- orthorhombic BaGa2Si2Ag2As (#38): ML-r2SCAN smallest principal Drude plasma energy ħω_p 2.2 eV